Q: What does ML-r²SCAN give for an amorphous SiO2–HfO2 dielectric stack incorporating a layer of Mg–Sm–O with cation fractions of 50% Mg and 50% Sm (remark: a learned potential made the glass; this method failed a lab check; the HfO2 is largely crystalline)?
A: The shift in threshold voltage is -0.430 V.

Q: What does ML-r²SCAN give for an amorphous SiO2–HfO2 dielectric stack incorporating a layer of Y–V–O with cation fractions of 75% Y and 25% V (remark: a learned potential made the glass; this method failed a lab check; the HfO2 is largely crystalline)?
A: The shift in threshold voltage is -0.314 V.

Task: estimate the ML-r²SCAN result for amorphous SiO2/HfO2 with an oxide layer of 50% Ba and 50% Pa, at 3.6×10¹⁴ cations/cm² (remark: a learned potential made the glass; this method failed a lab check; the HfO2 is largely crystalline).
Answer: shift in threshold voltage -0.688 V

Task: estimate the ML-r²SCAN result for amorphous SiO2/HfO2 with an oxide layer of 75% Be and 25% C (remark: a learned potential made the glass; this method failed a lab check; the HfO2 is largely crystalline).
Answer: shift in threshold voltage 0.060 V

Q: What does ML-r²SCAN give for an amorphous SiO2–HfO2 dielectric stack incorporating a layer of Ga–Tc–O with cation fractions of 75% Ga and 25% Tc (remark: a learned potential made the glass; this method failed a lab check; the HfO2 is largely crystalline)?
A: The shift in threshold voltage is 0.019 V.

Q: What does ML-r²SCAN give for amorphous SiO2/HfO2 with an oxide layer of 50% Be and 50% Yb (remark: a learned potential made the glass; this method failed a lab check; the HfO2 is largely crystalline)?
A: The shift in threshold voltage is -0.139 V.

Task: estimate the ML-r²SCAN result for an amorphous SiO2–HfO2 dielectric stack incorporating a layer of Pm–Bi–O with cation fractions of 75% Pm and 25% Bi (remark: a learned potential made the glass; this method failed a lab check; the HfO2 is largely crystalline).
Answer: shift in threshold voltage -0.636 V

Task: estimate the ML-r²SCAN result for amorphous SiO2/HfO2 with an oxide layer of 75% Eu and 25% V (remark: a learned potential made the glass; this method failed a lab check; the HfO2 is largely crystalline).
Answer: shift in threshold voltage -0.337 V